Estimates, from a fitted model

For each compound: ML-estimated C44 [GPa]; ML-estimated volume per atom [Å³]; ML-estimated linear thermal expansion coefficient [10⁻⁶/K]
Ca$_{4}$Al$_{6}$Co$_{5}$O$_{18}$ = 65, 11.38, 10.3
Mo$_{0.7}$W$_{0.3}$Se$_{2}$ = 18.2, 20.2, 8.5
ScPSe$_{4}$ = 11.5, 25.1, 13.5
Rb$_{3}$Nb$_{2}$Sb$_{2}$F$_{19}$ = 7.4, 17.27, 26.9
CdNa = 15.5, 26.3, 44.4
Na$_{0.6}$Ag$_{0.4}$Cl = 8.6, 22.1, 35.9
Cs$_{3}$AsSe$_{3}$ = 6.7, 39.4, 30.5
Ni₂HoB₂S = 76, 12.22, 9.6
Yb(HO)$_{3}$ = 34.3, 8.82, 13.3
Mo$_{2}$WS$_{6}$ = 17.6, 17.76, 7.4
Au₂Ni₂ErC = 40.1, 14.43, 11.2
NaGaS$_{2}$ (I$\bar{4}$2d, tetragonal) = 22.6, 22.4, 14.6
LaBNiC = 56, 13.78, 9.6
Ni0.95Pt0.05 = 126, 11.15, 12.8
Ga2Si3Ni3O12 (Ia-3d) = 95, 9.53, 7.7
Ag0.95Au0.05 = 46.2, 17.07, 18.7
Sr$_{3}$Fe$_{2}$Si$_{3}$O$_{12}$ (Ia$\bar{3}$d, cubic) = 74, 11.76, 7.1
LaI$_{7}$Ge = 8.6, 42.7, 27.6
Mn$_{3.17}$Sn$_{0.83}$ = 53, 15.20, 19.2
HfCd = 65, 21.0, 12.8
Rb2PbBr6 = 7.6, 34.8, 38.4
ZrSi$_{12}$ = 68, 17.86, 7.2
Zn$_{0.74}$Fe$_{0.18}$Co$_{0.064}$Mg$_{0.016}$Al$_{2}$O$_{4}$ = 140, 9.57, 6.6
Y$_{0.66}$La$_{0.34}$N = 99, 15.90, 9.5
V$_{3}$Sn$_{7}$ (Im$\bar{3}$m, cubic) = 50, 20.5, 15.2
Nd$_{2}$TiTe$_{5}$ = 32.9, 28.1, 16.0
F0.05H1.95 = 0.421, 12.33, 43.7
CrPd$_{3}$Au$_{8}$ = 53, 16.09, 15.5
Sn$_{3}$As$_{4}$ = 34.7, 24.5, 14.3
CaCo(CO3)2 = 40.2, 10.60, 13.7
Cs$_{2}$LiBiBr$_{6}$ = 8.4, 35.5, 37.1
IrF$_{4}$ (iridium tetrafluoride) (I4/mmm, tetragonal) = 17.9, 12.95, 17.8